# A fitted model's guesses

hexagonal Mg₂CdTeSe₂ in P6₃mc, No. 186 | ML-HSE | estimated band gap 2.3 eV
Li8As2Po in Immm, (103) surface, from the bulk band edges | ML-HSE | ionization energy 3.5 eV